Formula  Symmetry  System  Theory  Remark  ε(+1/0) − Ev [eV]
ordered MgGeAs1.5P0.5  C2  Se-for-As substitution (SeAs)  ML-HSE06  further charges may be stable  1.3